Estimates from a network trained on simulations for real and hypothetical materials (not first-principles results).

We ran ML-r2SCAN meta-GGA on V3MnBi2 (space group P-43m) and found that its spin polarisation of current is 5 %.
We ran ML-r2SCAN meta-GGA on Sc8Nb8Si35Ge5W16 (space group C2, monoclinic) and found that its states at Fermi level is 0.283 per eV per atom.
We ran ML-r2SCAN meta-GGA on Th4Sc6FeTe2P6 (space group Pnma, orthorhombic) and found that its resistivity times mean free path along worst axis is 84 ×10⁻¹⁶ Ω m².
When MnNi6Al (space group Fm-3m, cubic) is calculated with ML-r2SCAN meta-GGA, the magnetisation is 0.846 T.
When amorphous Mg64Co15Ca11Ta10 oxynitride with 28% N is calculated with ML-r²SCAN+rVV10 (remark: a learned potential made the glass), the mean bond length is 2.130 Å.
When Li2FeW2O8 (space group P-1, triclinic) is calculated with ML-r²SCAN+U shifted to the HSE06 gap, the refractive index at 589 nm is 2.28.
When Be (10-10) (P6_3/mmc) grown on Ca2SnO4 (101) (Pbam) is calculated with ML-r²SCAN+rVV10, the shortest distance across is 1.56 Å.
When CuAg2Zn9 (space group R-3m, rhombohedral) is calculated with ML-r2SCAN meta-GGA, the sunlight absorbed by an opaque piece is 29.6 %.